Estimated by a model fitted to DFT

ML-predicted r2SCAN+rVV10 gives LuNbO4(010) [C2/c] on top of MgCN2(11-20) [R-3m] a work of separation of 0.9 J/m².